1. orthorhombic yttrium niobate (Cmcm), (010)-oriented surface, from the bulk band edges: ML-r2SCAN VBM depth below vacuum 8.2 eV
2. trigonal Pt2FeZrRa2 (P-3m1): ML-r2SCAN+rVV10 bulk modulus 45 GPa
3. monoclinic TaK3O4 (C2/c), neutral missing K atom, under potassium-rich conditions: ML-r2SCAN ΔEf 4.4 eV
4. monoclinic Ir3MnTi5Zr (C2/m): ML-r2SCAN Drude plasma energy ħΩ_p 2.9 eV
5. monoclinic Ru2Ba3O8 (C2/m), temperature: 300: ML-r2SCAN κL (avg., isotopically pure, 300 K, r2SCAN-BTE) 1.5 W/(m·K)
6. rhombohedral Zr2Ru3Se2 (R-3m), neutral missing Zr atom, under zirconium-rich conditions: ML-r2SCAN ΔEf 3.1 eV
7. I-43d Bi4Si3O12(100) covered by Pm-3m ScPt3(100): ML-r2SCAN+rVV10 with HSE06 band edges (remark: this method failed a lab check) Schottky barrier to the conduction band 2.3 eV
8. hexagonal AlAuO2 (P63/mmc), (11-20)-oriented surface: ML-r2SCAN VBM depth below vacuum 4.9 eV
9. orthorhombic Rh3Pd4Sn4Zn2Ti2 (Cmc21): ML-r2SCAN Drude plasma energy ħΩ_p 2.5 eV
10. monoclinic BaSr2MgSn4Sb2Au12 (Pm): ML-r2SCAN predicted band gap 0.0 eV
11. film of R3m ZrCl2(0001) on P-3m1 SrMg2As2(0001): ML-r2SCAN+rVV10 with HSE06 band edges valence band discontinuity ΔEv (positive if higher in ZrCl2) -0.4 eV
12. hexagonal ruthenium (P63/mmc), dilute limit of Ag doping: ML-r2SCAN dissolution energy from the elemental solute 2.0 eV
13. amorphous Si43C30H15N12 (ρ = 2.342 g/cm³): ML-r2SCAN+rVV10 (remark: a learned potential made the glass) formation energy per atom -0.1 eV per atom
14. platinum, dilute limit of Mn doping: ML-r2SCAN dissolution energy from the elemental solute -2.2 eV
15. CsHfON (Pca21): ML-r2SCAN ΔEf -2.1 eV per atom
16. Rh5Pt7 (C2/m), (010) surface: ML-r2SCAN vacuum work function 5.2 eV